# Properties predicted by machine learning for materials that may not exist (not calculations)

A dilute Au solute in Pd (space group P63/mmc) was studied in ML-r2SCAN, where its E_sol relative to the pure solute element equals -0.1 eV.
LiInSeS (space group Pmc21, no. 26) was studied in ML-r2SCAN, where its hole effective mass equals 0.9 m_0.
Within an ML model of the study of a defect (r2SCAN, against HSE06's band edges), an Al_i center in Cu2In2SeS3 (space group C2, no. 5) (remark: further charges may be stable) is found to have an E_form (mid-gap Fermi level, growth conditions favoring the defect) of 3.0 eV.
Within ML-r2SCAN+rVV10 with HSE06 band edges, Ta(110)/β-silicon nitride-type Si3N4(10−10) is found to have a Schottky barrier height for electrons of 3.0 eV.
the AlGaN2(0001)–RhO2 interface was studied in ML-r2SCAN with HSE06 band edges (remark: this method failed a lab check), where its Schottky barrier height for electrons equals 1.8 eV.
Within ML-r2SCAN, BaReO3 (space group C2/m, no. 12) is found to have a hole effective mass of 2.5 m_0.
Na4Mg2SnSi6O18·2H2O (100) (space group C2/c, no. 15) (from the bulk band edges) was studied in ML-r2SCAN, where its VBM depth below vacuum equals 7.1 eV.
Within ML-r2SCAN, crystalline Bi3VN4/amorphous SiO2 (remark: a learned potential made the glass) is found to have an unrelaxed Wad of 0.5 J/m^2.
LuAlTiSiOx glass (Lu:Al:Ti:Si = 45:38:10:7) was studied in ML-HSE06 (remark: a learned potential made the glass), where its predicted band gap including tail states equals 4.6 eV.
Within ML-r2SCAN+rVV10, Fr2SrCdAt6 (10-1) (space group P21/c, no. 14) is found to have a γ_surf of 0.2 J/m^2.
Within ML-r2SCAN+rVV10, GaPtSeF7 (space group I4, no. 79) is found to have a shear elastic modulus of 18 GPa.
Within ML-r2SCAN+rVV10 with HSE06 band edges, a Mg_Te center in TeSe2 (space group R-3m, no. 166) (remark: further charges may be stable) is found to have a (0/-1) defect level above the top of the valence band of 0.0 eV.
the diamond(111)–ErH2 interface was studied in ML-r2SCAN, where its γ_int equals 2.7 J/m^2.
Within ML-RPBE, ordered HgSe0.5S0.5 (112) (space group P-4m2, no. 115) is found to have a N adsorption energy (RPBE) of 2.6 eV.
CaSnTe2 (space group R-3m) was studied in ML-r2SCAN+rVV10, quasi-harmonic to first order, where its mean linear thermal expansion coefficient at 300 K from r2SCAN equals 20 ×10⁻⁶ K⁻¹.
K2MgHf4O8 (space group R-3m, no. 166) was studied in ML-HSE06, where its predicted band gap Eg equals 0.1 eV.